Output of a DFT surrogate for materials that may not exist.

We ran ML-r2SCAN meta-GGA on Ag2F8RhSr (space group #10) and found that its elastic constant (C33) is 85 GPa.
We ran ML-r2SCAN+rVV10 on In2PaI4Cl2 (space group C2/m) and found that its predicted least direct gap with spin-orbit coupling is 0.94 eV.
When LaMgTaO5 (space group P4/nmm) is calculated with ML-r2SCAN meta-GGA, the elastic constant (C13) is 93 GPa.
When AuH6IrRb2 (space group #139) is calculated with ML-r2SCAN meta-GGA, the formation energy with spin-orbit coupling is -0.25 eV/atom.
When Gd3PdSc (space group #12) is calculated with ML-r2SCAN meta-GGA, the cohesive energy is 4.36 eV/atom.
We ran ML-r2SCAN+U on LiMg14Ni4MnTe20 (space group P21/m) and found that its largest atomic moment is 4.4 μB.
When Hf2Ni2Ru3Sc4Zr (space group #139) is calculated with ML-r2SCAN meta-GGA, the elastic constant (C33) is 231 GPa.
When Ag2Pd5V (space group #139) is calculated with ML-r2SCAN meta-GGA, the interband ε2 (1.25 eV) is 50.5.